Learned estimates of DFT results for materials that may not exist (not calculations):

ML-r²SCAN with HSE06 band edges run on film of Hf₂Ga₃ on silicon(111), with interfacial N (remark: this method failed a lab check) finished: Schottky barrier to the conduction band = 0.42 eV
ML-r²SCAN with HSE06 band edges run on film of dizirconium silicide on aluminum nitride (0001̄) (remark: this method failed a lab check) finished: Schottky barrier to the conduction band = 1.96 eV